Estimates for ideal, clean interfaces

estimated r2SCAN+rVV10 predicts that P-3m1 Ge2Sb2Te5(0001) on Pnma AlO2H(100) has a work of separation of 0.2 J/m². estimated r2SCAN+rVV10 predicts that AuZn(110) on top of CaWO4(001) (remark: this method failed a lab check: work of separation) has a work of separation of 0.6 J/m². estimated r2SCAN+rVV10 gives monoclinic Al2O3(100) on top of Na2Se(111) a work of separation of 0.3 J/m². estimated r2SCAN+rVV10 gives P-3m1 Ni2In3(0001) on Pnma Fe3C(010) a work of separation of 3 J/m². estimated r2SCAN+rVV10 predicts that TaNi2(110) on top of V2AlC(0001) has a work of separation of 5.1 J/m². estimated r2SCAN+rVV10 gives TbMg(110) on top of SrPd5(0001) a work of separation of 3.8 J/m². estimated r2SCAN+rVV10 gives ZrSiS(001) on top of ZrB2(11-20) a work of separation of 1.6 J/m². estimated r2SCAN+rVV10 predicts that BaZnF4(010) on top of Ga2AsP(001) [zincblende (100)] has a work of separation of 0.5 J/m². estimated r2SCAN+rVV10 gives Mg(0001) on top of rock-salt NbN(100) a work of separation of 1.4 J/m². estimated r2SCAN+rVV10 predicts that In(110) on top of MgSe(100) (remark: this method failed a lab check: work of separation) has a work of separation of 0.4 J/m². estimated r2SCAN+rVV10 gives Pd2Ge(11-21) on top of ScSi(001) a work of separation of 2.9 J/m². estimated r2SCAN+rVV10 predicts that WB(001) on top of As2Te3(001) (remark: this method failed a lab check: work of separation) has a work of separation of 1.4 J/m². estimated r2SCAN+rVV10 gives V3Ge(100) on top of Ni2In3(01-11) a work of separation of 2.8 J/m². estimated r2SCAN+rVV10 predicts that LaS(100) on top of BP(100) (remark: this method failed a lab check: work of separation) has a work of separation of 1.7 J/m². estimated r2SCAN+rVV10 predicts that CaS(100) on top of MnF2(100) has a work of separation of 0.6 J/m². estimated r2SCAN+rVV10 predicts that CeO2(111) on top of NaF(100) has a work of separation of 0.5 J/m². estimated r2SCAN+rVV10 predicts that TiSb2(110) on top of RuB2(001) has a work of separation of 3 J/m². estimated r2SCAN+rVV10 gives MnIr(110) on top of MoP(0001) a work of separation of 5 J/m². estimated r2SCAN+rVV10 predicts that CoSn(10-10) on top of cubic C(111) (remark: this method failed a lab check: work of separation) has a work of separation of 4.5 J/m². estimated r2SCAN+rVV10 gives Pd(100) on top of MoB2(10-14) a work of separation of 4 J/m². estimated r2SCAN+rVV10 predicts that NaBr(100) on top of Sr2Si(001) has a work of separation of 0.5 J/m². estimated r2SCAN+rVV10 predicts that NbP(103) on top of NbGe2(10-10) has a work of separation of 2.5 J/m². estimated r2SCAN+rVV10 predicts that Pm-3m FeNi3(111) on Fm-3m La(111) has a work of separation of 3.5 J/m². estimated r2SCAN+rVV10 gives Fd-3m LuRh2(111) on P-3m1 MgBe2N2(0001) (remark: this method failed a lab check: work of separation) a work of separation of 1.9 J/m².